| formula | method | work of adhesion W_adh for rigid separation [J m-2] |
|---|---|---|
| 1L MoTe2/Tl(0001) interface | ML-r2SCAN+rVV10 | 0.5 |
| 1L PtTe2/NiTe2 interface | ML-r2SCAN+rVV10 | 0.4 |
| 1L GeSe/Zn(0001) interface | ML-r2SCAN+rVV10 | 0.6 |
| 1L MoTe2/TiSe2 interface | ML-r2SCAN+rVV10 | 0.3 |